crystal & space group & system & method & result \\
\hline
orthorhombic Ti$_{3}$MnO & #63 & - & ML-r²SCAN & spectral width of the hyperbolic regime 0.00 eV \\
tetragonal Y$_{2}$RhAgC & #123 & - & ML-r²SCAN & inverse volume compressibility 109 GPa \\
monoclinic Ca$_{2}$NbAs$_{3}$ & #15 & neutral missing Nb atom, Nb-rich & ML-r²SCAN & unrelaxed E$_{form}$ 4.1 eV \\
tetragonal Sn$_{5}$Fe$_{4}$Mn & #123 & - & ML-r²SCAN & interband ε$_{2}$ at 1.25 eV 33 \\
monoclinic Na$_{2}$NpTe$_{3}$ & #12 & - & ML-r2SCAN+rVV10 and r2SCAN & frequency of the highest polar LO mode 184 cm^-1 \\
orthorhombic AgLa$_{6}$Ga$_{2}$ & #38 & - & ML-r²SCAN & interband ε$_{2}$ at 0.75 eV 63 \\
tetragonal Zr$_{2}$OsSn & #123 & - & ML-r²SCAN & Re(ε) at 633 nm 6 \\
NbHf2Ag & Pmma & - & ML-r²SCAN & lowest principal unscreened plasma frequency 3.5 eV \\